Task: estimate the ML-r2SCAN result for Ga16 Rh7 Sc6 (space group Fm-3m, cubic).
Answer: v_t 2.53 km s⁻¹

Q: What does ML-r2SCAN give for Mo2 N3 Na1 (space group P63/mmc, hexagonal)?
A: The v_t is 4.34 km s⁻¹.